Estimates, from a fitted model

ML-estimated volume per atom V₀ [Å³]:
Cs4UC3O11: 18.60
ThCs5F9: 24.4
Zn2Th2As3: 22.7
H5Po5C3: 21.1
MnUDy2BaO8: 14.12
ULaK2Te4 [P2/m]: 37.4
UNa4O4F [P2_1/c]: 13.53